Surrogate-model predictions (not calculations).

compound  symmetry  method  effective mass of holes [m_0]
CuBeF4  C2/c, monoclinic  ML-r2SCAN+U  17.2
BeP2 (beryllium diphosphide)  Pna2_1, orthorhombic  ML-r2SCAN+rVV10  0.52